However they are worded, all statements below give machine-learned estimates of the named method's results, not calculations or measurements. Some random noise has been added.

For the segregation energy (final minus initial energy as the dopant leaves the semiconductor interior for the best interface site) for the Zr interstitial at the plane of contact between YPt3 and Ge (001) (remark: an idealized interface), the ML-r²SCAN value is -1.81 eV.
Question: For interstitial Ni next to interstitial Ti in tetragonal SrTiO3 (I4/mcm), what is the pair binding energy for neutral defects (energy released on pairing) in ML-HSE? Answer: 0.8 eV.
Note on an Y–Mo defect pair (Y_Ge–Mo_i) in α-germanium: binding energy (positive if they attract) (between neutral defects) with ML-HSE is 2.2 eV.
The total neutral-cluster binding energy obtained with ML-HSE for a vacancy whose nearest neighbours include two As and one In in diamond cubic Si (Fd-3m) is 5.4 eV.
Next is a W–S defect pair (W_i–S_i) in C-type Y2O3, where ML-HSE puts the binding energy of the complex for neutral pair from neutral constituents (energy released on pairing) at 3.8 eV.
In the ML-r2SCAN+rVV10 description of Pd (001) deposited over C at a coverage of 3/4 ML on CaO (001) (remark: this method failed a lab check: a work of adhesion's change between two substrates), the separation energy per unit area (after relaxation, impurity kept on the side that minimizes the energy) is about 0.76 J m-2.
ML-r²SCAN predicts the interfacial work of separation (both surfaces relaxed, impurity retained by the one that binds it more strongly) for the interface between Mg (0001) and Ti2N (111) containing an amount of C equivalent to 1.14 ML (remark: not checked against measurements) to be about 1.92 J m-2.
In the case of a defect pair of tungsten in an interstitial position and tantalum in an interstitial position in cubic calcium difluoride, the binding energy of the complex (positive if bound) for neutral pair from neutral constituents from ML-HSE is 0.5 eV.
The predicted relaxed separation work for an overlayer of Zr (0001) on TiSi (110) with 6.7 atoms/nm² of Si at the buried interface (remark: this method has passed no lab check, and failed one on pairs that react), using ML-r2SCAN+rVV10, is 3.1 J m-2.
If you need the complex binding energy (neutral pair from neutral constituents, > 0 is attractive) for a pair made of an O atom occupying a Ge lattice site and an Y atom occupying a Ge lattice site (O<sub>Ge</sub>–Y<sub>Ge</sub>) in zinc-blende Si<sub>0.5</sub>Ge<sub>0.5</sub> (compositionally ordered alloy), ML-HSE gives 3.8 eV.
The ML-r²SCAN prediction for the segregation energy (minimum dopant energy over interface sites minus its energy within the semiconductor) of the YCu2 (relaxed from COD 2310298)/Ge (001) heterointerface hosting Te at a site normally held by Ge (remark: an idealized interface) is about -2.97 eV.
The ML-r²SCAN value of the segregation energy (best interface site versus semiconductor bulk, negative values favour pile-up) for Be occupying one Si site at the La/Si (110) interface (remark: an idealized interface) is -1.7 eV.
Question: For the Cr (110)/WB (112) boundary decorated with 5.2 atoms of S per square nanometre (remark: this method has passed no lab check, and failed one on pairs that react), what is the work of separation after relaxation in ML-r2SCAN+rVV10? Answer: 1.8 J m-2.
ML-HSE | interstitial Co complexed with interstitial Al in zinc blende SiGe (an ordered alloy) | binding energy Eb for neutral pair from neutral constituents (positive if bound) | 1.15 eV
